The following values are all machine-learning estimates of the named functional's results, rather than calculations or measurements. Some random noise has been added.

In the surrogate DFT (r2SCAN) description of a substitutional C atom located at the Si(111)/YGe boundary (remark: an idealized interface), the segregation energy (best interface site versus semiconductor bulk, negative values favour pile-up) is about -0.9 eV.
The value we adopt for the surrogate DFT (r2SCAN) segregation energy per atom (most stable interface position minus a position inside the semiconductor) of interstitial vanadium at the boundary between Ge(110) and a film of NbGe$_{2}$ (remark: an idealized interface) is -2.73 eV.
We report the surrogate DFT (r2SCAN) interface segregation energy for a single P atom replacing Si located at the Si(110)/ZrB$_{12}$ boundary (remark: an idealized interface) as -0.73 eV.
Turning to LaCu$_{2}$ on Si(111) with Ge substituting for Si at the interface (remark: an idealized interface), the surrogate DFT (r2SCAN) interfacial segregation energy amounts to about -0.37 eV.
In surrogate DFT (r2SCAN), the minimum segregation energy (interface minus semiconductor interior, at the most favourable site) associated with NiGe on Ge(001) with an extra W atom between lattice sites at the interface (remark: an idealized interface) is -2.82 eV.
According to surrogate DFT (r2SCAN), the solute segregation energy (energy with the dopant at its preferred interface site less that with it in the semiconductor) for the Zn_Si substitutional defect sitting between the Sc$_{5}$Sn$_{3}$ (relaxed from COD 8104090) film and the Si(001) surface (remark: an idealized interface) equals -1.9 eV.
Entry for a single Al atom replacing Si at the interface that Si(110) forms with PdSi (remark: an idealized interface): surrogate DFT (r2SCAN) interfacial segregation energy = about -1.1 eV.
For CaGe (CrB type) on Ge(110) with substitutional Te at the interface (remark: an idealized interface), the dopant segregation energy (best interface site relative to the semiconductor interior, negative if the interface is preferred) at the surrogate DFT (r2SCAN) level of theory is -2.08 eV.
For one Sc atom in an interstitial position at the boundary between SiGe(001) and a film of Ag (fcc) (remark: an idealized interface), the interface segregation energy (lowest-energy interface site minus semiconductor bulk site) at the surrogate DFT (r2SCAN) level of theory is about -2.2 eV.
Estimated minimum segregation energy (interface minus semiconductor interior, at the most favourable site) for W at an interstitial site in the interfacial region of TaGe$_{2}$/Si(110) (remark: an idealized interface) (surrogate DFT (r2SCAN)): about -2.77 eV.
